Learned estimates of DFT results for materials that may not exist (not calculations).

[ML-r2SCAN+rVV10] Au(100) contact to monolayer GeS: ideal work of separation (unrelaxed) = 0.98 J/m2
[ML-HSE06] orthorhombic Bi₂CoO₃(SO₄) in Pbcm, #57: estimated Eg = 3.91 eV
[ML-r2SCAN+U] trigonal PaNbSeO₆ in P3̄1c, #163: mh* = 1.92 m_0
[ML-HSE06 with spin–orbit coupling] InGaAs (In content 62.5%)/InAlAs (In content 62.5%) on a (001) GaAs₀.₆₈₇₅Sb₀.₃₁₂₅ substrate (remark: this method failed a lab check): conduction band discontinuity ΔEc (positive if higher in In₀.₆₂₅Al₀.₃₇₅As) = 0.42 eV
[ML-r2SCAN] amorphous TiO₂-WO₃ (molar ratio 86:14) (remark: a learned potential made the glass): total dielectric constant (electronic + ionic) = 27.6
[ML-RPBE] monoclinic PtIn (101) in C2/m, #12: E_ads(O) from RPBE = 1.31 eV
[ML-r2SCAN] TaAuAl in Cmcm, (111) surface: specific surface energy = 1.82 J/m2
[ML-r2SCAN+rVV10] orthorhombic Cs₁₈Zn₃Ge₂As₆Se₈ in Cmc2₁, #36: mh* = 6.5 m_0